Predictions of a model fitted to DFT for possibly hypothetical materials (not calculations):

Al15Ru (space group P3_121) | ML-DFT-r2SCAN | spectral reflectance R(λ) at 550 nm: 77 %
Sc6Zn2Ba (space group Immm) | ML-DFT-r2SCAN | spectral reflectance R(λ) at 550 nm: 52 %